Surrogate-model predictions for materials that may not exist (not first-principles results):

| Formula | Symmetry | System | Functional | Remark | Result |
|---|---|---|---|---|---|
| Pa3TaS20 | P1 | - | ML-r²SCAN+D4 | - | estimated band gap 1.00 eV |
| BaF$_2$ | Fm$\bar{3}$m, #225 | substitutional K impurity at the Ba site | ML-r²SCAN with HSE06 band edges | further charges may be stable | transition level above valence band (0/-1) 2.40 eV |
| La$_{0.5}$Bi$_{0.5}$Al$_{0.25}$Sc$_{0.75}$O$_3$/KNb$_{0.5}$Ta$_{0.5}$O$_3$ heterojunction grown on SrTiO$_3$(001) | - | - | an ML model of a dielectric-dependent hybrid+SOC | this method failed a lab check | electron barrier from the first layer into the second -1.38 eV |
| Al$_{0.9}$Si$_{0.1}$N$_{1.03}$/Si stack | - | - | ML-r²SCAN with hybrid band edges | a learned potential made the glass; this method failed a lab check | electron barrier 0.94 eV |
| YPd$_2$Ag | P6$_3$/mmc, #194 | - | ML-r2SCAN | - | shear modulus 36.8 GPa |
| TaMoCo$_6$ | P$\bar{6}$m2, #187 | (10$\bar{1}$0) surface | ML-RPBE | - | adsorption energy of Cl by RPBE -1.55 eV |
| Cu2CdSnSe2S2 | C2 | Li on Cd's site | ML-r²SCAN with HSE06 band edges | further charges may be stable | transition level above valence band (0/-1) 0.03 eV |
| C8H4N4O2Pb | C2221 | (110) surface | ML-r²SCAN+rVV10 | - | surface energy 0.24 J/m² |
| Pt$_8$In$_4$TaSe$_8$ | P6$_3$/mmc, #194 | (10$\bar{1}$0) surface | ML-r²SCAN+rVV10 | - | surface energy 0.92 J/m² |
| Ir(111) on B-ended NbB2(0001) (aluminium diboride structure) | - | - | ML-r²SCAN+rVV10 | this method failed a lab check | work of separation 4.31 J/m² |
| AuScSe2 | R-3m | Au vacancy, in the growth that favours it most | ML-r²SCAN+rVV10 with HSE06 band edges | further charges may be stable | formation energy with Fermi level in mid gap 0.06 eV |
| Ba$_2$ZnAsN | P2$_1$/m, #11 | (001) surface, from the bulk band edges | ML-r2SCAN | - | ionization energy 2.08 eV |
| TlNbO$_2$F$_2$ | Cm, #8 | - | ML-r²SCAN+rVV10 | - | shear modulus 22.1 GPa |
| Mn$_3$Pd$_6$Sn | C2/m, #12 | - | ML-r2SCAN | - | shear modulus 54 GPa |
| La3Zr3PaO13 | R3 | - | ML-r²SCAN, quasi-harmonic to first order | - | mean linear thermal expansion at 300 K by r2SCAN 8.5 10⁻⁶/K |
| Gd2YGaO6 | Pnma | - | ML-r2SCAN | - | bulk modulus 167 GPa |
| YScO$_3$/BaSn$_{0.5}$Zr$_{0.5}$O$_3$ heterojunction grown on K$_{0.5}$Na$_{0.5}$NbO$_3$(001) | - | - | an ML model of a dielectric-dependent hybrid+SOC | this method failed a lab check | hole barrier from the first layer into the second 0.56 eV |
| Tl2CuVCl6 | P-3m1 | - | ML-r²SCAN+U+rVV10 | - | hole mass 4.2 m_e |
| Sn(100) on AlPO4(10−12) (berlinite structure) | - | - | ML-r²SCAN+rVV10 with HSE06 band edges | - | electron barrier 2.65 eV |
| As (0001)/single-layer TiS$_3$ contact | - | - | ML-r²SCAN+rVV10 | - | unrelaxed work of separation 0.32 J/m² |
| MnCdIn$_2$Ga$_2$F$_{14}$ | P$\bar{1}$, #2 | - | ML-r²SCAN+rVV10 | - | electron effective mass 0.54 electron masses |
| ZrRu$_2$O$_7$ | P2/c, #13 | - | ML-r²SCAN and HSE06 | - | electronic permittivity 9.2 |
| Ti$_2$CCl$_2$/single-layer MoSSe (Se side down) contact | - | - | ML-r²SCAN+rVV10 with HSE06 band edges | this method failed a lab check | electron barrier 1.10 eV |
| Y$_2$CoN$_2$ | Pnma, #62 | - | ML-r²SCAN, quasi-harmonic to first order | - | mean linear thermal expansion at 300 K by r2SCAN 7.7 10⁻⁶/K |